Surrogate-model predictions

Im-3m Cr(100) on Cmce Ga(111) by ML-r²SCAN+rVV10 => work of separation per unit area 3.12 J/m²
cubic CoSi(111)/hexagonal Zr(10-10) by ML-r²SCAN+rVV10 => work of separation per unit area 4.87 J/m²
Fm-3m HfN(100) on R-3m Bi2Te3(0001) by ML-r²SCAN+rVV10 (remark: this method failed a lab check: work of separation) => work of separation per unit area 1.03 J/m²
cubic LiZn(110)/hexagonal Co(0001) by ML-r²SCAN+rVV10 => work of separation per unit area 3.09 J/m²
hexagonal CuI(0001)B/rhombohedral Bi2Se3(0001) by ML-r²SCAN+rVV10 => work of separation per unit area 0.22 J/m²
rhombohedral B6O(10-11)/SnSe(010) [Cmcm] by ML-r²SCAN+rVV10 => work of separation per unit area 1.67 J/m²
hexagonal Tc(10-10)/rhombohedral KYS2(10-14) by ML-r²SCAN+rVV10 (remark: this method failed a lab check: work of separation) => work of separation per unit area 1.73 J/m²
TiO2(101) [P42/mnm]/orthorhombic SiS2(100) by ML-r²SCAN+rVV10 => work of separation per unit area 0.22 J/m²
tetragonal TiGa3(101)/cubic HoTl(111) by ML-r²SCAN+rVV10 => work of separation per unit area 2.58 J/m²
Pm-3m ZrRh3(100) on Im-3m W(110) by ML-r²SCAN+rVV10 => work of separation per unit area 5.57 J/m²
cubic ZrW2(110)/orthorhombic GdGaO3(100) by ML-r²SCAN+rVV10 (remark: this method failed a lab check: work of separation) => work of separation per unit area 2.99 J/m²
Fd-3m PrMg2(111) on Fm-3m NbN(100) by ML-r²SCAN+rVV10 => work of separation per unit area 2.13 J/m²
cubic LaSb(100)/cubic TaC(100) by ML-r²SCAN+rVV10 => work of separation per unit area 1.05 J/m²
P63/mmc MnBi(10-10) on Fd-3m ScNi2(111) by ML-r²SCAN+rVV10 => work of separation per unit area 2.48 J/m²
cubic HoTl(111)/cubic TbHg(111) by ML-r²SCAN+rVV10 => work of separation per unit area 2.96 J/m²
Im-3m W(100) on P4/mmm SrNb4O6(001) by ML-r²SCAN+rVV10 => work of separation per unit area 2.44 J/m²